{"formula": "Ama2 Sr2SnS4(010)/I-43d Th3Sb4(110) heterojunction", "xc": "ML-r2SCAN+rVV10 with HSE06 band edges", "valence band step from Th3Sb4 to Sr2SnS4 [eV]": -2.03}
{"formula": "Pn-3m Cu2O(110) on P-3m1 SnSe2(0001)", "xc": "ML-r2SCAN+rVV10 with HSE06 band edges", "valence band step from SnSe2 to Cu2O [eV]": 0.30}
{"formula": "I41/amd titanium dioxide (112)/R-3 La4Ti3O12(0001) heterojunction", "xc": "ML-r2SCAN+rVV10 with HSE06 band edges", "valence band step from La4Ti3O12 to TiO2 [eV]": -1.57}
{"formula": "P21/c bismuth oxide (10-1)/Fm-3m calcium sulfide (100) heterojunction", "xc": "ML-r2SCAN+rVV10 with HSE06 band edges", "valence band step from CaS to Bi2O3 [eV]": -0.43}
{"formula": "P63/mmc InGaO3(0001)/P63/mmc barium nickelate (10-10) heterojunction", "xc": "ML-r2SCAN+rVV10 with HSE06 band edges", "valence band step from BaNiO3 to InGaO3 [eV]": -1.31}
{"formula": "4H silicon carbide (11-20)/F-43m zinc sulfide (110) heterojunction, fit 2", "xc": "ML-r2SCAN+rVV10 with HSE06 band edges", "valence band step from ZnS to SiC [eV]": 0.37}
{"formula": "P63/mmc molybdenum disulfide (0001)/Pnna bismuth tantalate (010) heterojunction", "xc": "ML-r2SCAN+rVV10 with HSE06 band edges", "valence band step from BiTaO4 to MoS2 [eV]": 0.22}
{"formula": "Pnma Ca2Sn(001) on F-43m ZnTe(110)", "xc": "ML-r2SCAN+rVV10 with HSE06 band edges", "valence band step from ZnTe to Ca2Sn [eV]": 1.28}
{"formula": "P3121 AlPO4(10-10) on Pmc21 AlInN2(010) [wurtzite (10-10)]", "xc": "ML-r2SCAN+rVV10 with HSE06 band edges", "valence band step from AlInN2 to AlPO4 [eV]": -4.03}
{"formula": "P21/c lanthanum oxyorthosilicate (010)/Imma zinc orthostannate (010) [spinel (110)] heterojunction", "xc": "ML-r2SCAN+rVV10 with HSE06 band edges", "valence band step from Zn2SnO4 to La2SiO5 [eV]": -0.48}
{"formula": "Fd-3m ZnFe2O4(110) on P63mc InN(0001)A", "xc": "ML-r2SCAN+rVV10 with HSE06 band edges", "valence band step from InN to ZnFe2O4 [eV]": -0.53}
{"formula": "Fm-3m sodium iodide (110)/I-42d silver gallium telluride (110) heterojunction", "xc": "ML-r2SCAN+rVV10 with HSE06 band edges", "valence band step from AgGaTe2 to NaI [eV]": -1.75}